{"formula": "O3 Pr1 Zr1", "sg": "P2_1/m", "xc": "ML-r2SCAN+U", "orientation-averaged linear expansion coefficient α(300 K) [10⁻⁶/K]": 7.5}
{"formula": "GaSb(110) covered by BePd", "xc": "ML-DFT-r2SCAN", "interfacial energy γ [J/m²]": 0.60}
{"formula": "BaCo2Si2O7", "sg": "C2/c", "case": "(001) surface, from the bulk band edges", "xc": "ML-r2SCAN+U", "IP [eV]": 4.85}
{"formula": "Ca (calcium)", "sg": "P6_3/mmc", "case": "dilute Si dopant", "xc": "ML-DFT-r2SCAN", "E_sol relative to the pure solute element [eV]": -0.56}
{"formula": "amorphous As21P36Se43", "xc": "ML-r2SCAN with HSE06's shift", "remark": "a learned potential made the glass; this method failed a lab check", "predicted optical band gap (Tauc) [eV]": 1.44}
{"formula": "Cu3 Zn1(001) slab", "sg": "Pmmn", "xc": "ML-DFT-r2SCAN", "workfunction [eV]": 4.58}
{"formula": "Pb(001) on TiO2-ended SrTiO3(001) (cubic perovskite structure)", "xc": "ML-r2SCAN+rVV10 with HSE06 band edges", "n-SBH [eV]": 0.30}
{"formula": "Ru(0001)–monolayer HfSe2 interface", "xc": "ML-r2SCAN+rVV10", "unrelaxed W_sep [J/m²]": 1.37}